# A fitted model's guesses for possibly hypothetical materials (not first-principles results)

When triclinic In8Ga4Te3O24 (P-1, #2) is calculated with ML-r²SCAN+U shifted to the HSE06 gap, the birefringence at 589 nm is 0.074.
We ran ML-r²SCAN shifted to the HSE06 gap on orthorhombic SrCa3O4 (Cmmm, #65) and found that its birefringence at 589 nm is 0.0017.
We ran ML-r²SCAN shifted to the HSE06 gap on monoclinic CuCoF4 (C2/m, #12) and found that its birefringence at 589 nm is 0.103.
We ran ML-r²SCAN+U shifted to the HSE06 gap on ZnP2O5 (Cmce) and found that its birefringence at 589 nm is 0.068.